{"compound": "single-layer GeSe/Pt (111)", "method": "ML-r²SCAN+rVV10 with HSE06 band edges", "remark": "this method failed a lab check", "φBn [eV]": 1.0}
{"compound": "single-layer h-BN/As (0001)", "method": "ML-r²SCAN+rVV10 with HSE06 band edges", "remark": "this method failed a lab check", "φBn [eV]": 3.3}
{"compound": "single-layer PtS2/Ti (10-11)", "method": "ML-r²SCAN+rVV10 with HSE06 band edges", "remark": "this method failed a lab check", "φBn [eV]": 2.0}
{"compound": "single-layer PtTe2/NiSi2 (110)", "method": "ML-r²SCAN+rVV10 with HSE06 band edges", "remark": "this method failed a lab check", "φBn [eV]": 0.8}
{"compound": "single-layer ZrS2/Rh (111)", "method": "ML-r²SCAN+rVV10 with HSE06 band edges", "remark": "this method failed a lab check", "φBn [eV]": 0.6}
{"compound": "single-layer PtTe2/Sc (0001)", "method": "ML-r²SCAN+rVV10 with HSE06 band edges", "remark": "this method failed a lab check", "φBn [eV]": 1.0}
{"compound": "single-layer h-BN/ZrTe2", "method": "ML-r²SCAN+rVV10 with HSE06 band edges", "remark": "this method failed a lab check", "φBn [eV]": 3.9}
{"compound": "monolayer PdSe2 on ZrSiSe", "method": "ML-r²SCAN+rVV10 with HSE06 band edges", "remark": "this method failed a lab check", "φBn [eV]": 1.2}